Provenance: each value below was estimated by a machine-learned model emulating the named method, and none was calculated or measured. Some random noise has been added.

Density functional theory with ML-r2SCAN puts the segregation energy per atom (most stable interface position minus a position inside the semiconductor) for As at a site normally held by Si at the plane of contact between amorphous Zn0.7Zr0.3O1.3 and Si(100) (remark: an idealized interface; a learned potential made the glass) at -0.8 eV.
For the interface segregation energy (referenced to the dopant inside the semiconductor, negative if the best interface site attracts it) for a single Se atom replacing Si at the junction of NbPt2 (relaxed from COD 1523673) and Si(111) (remark: an idealized interface), the ML-r2SCAN value is about -1.8 eV.
Q: What is the ML-r2SCAN dopant segregation energy (positive if the dopant prefers the semiconductor interior to every interface site) for the YCu2 (relaxed from COD 2310298)/Ge(100) heterointerface hosting one Ti atom in an interstitial position (remark: an idealized interface)? A: -2.4 eV.
This section concerns a substitutional In atom at an interface site in the NiAs2 (relaxed from COD 9012572)/Si(100) stack (remark: an idealized interface), whose segregation energy (dopant energy at the best interface site minus that inside the semiconductor) in ML-r2SCAN is -0.9 eV.
If ML-r2SCAN is used for the amorphous Dy0.9Si0.1O1.55/SiGe(100) heterointerface hosting the Sn-on-Si substitution (remark: an idealized interface; a learned potential made the glass), the resulting dopant segregation energy is 0.0 eV.
For interstitial Mn at the interface that Si(100) forms with NiGe (remark: an idealized interface), the best-site segregation energy at the ML-r2SCAN level of theory is -1.53 eV.
Density functional theory with ML-r2SCAN puts the interfacial dopant segregation energy for an extra Li atom between lattice sites at the interface that Si(100) forms with amorphous HfO2 (remark: an idealized interface; a learned potential made the glass) at -2.0 eV.
The ML-r2SCAN data give the best-site segregation energy for the Ni2B/Si(100) heterointerface hosting the S-on-Si substitution (remark: an idealized interface) as -1.7 eV.
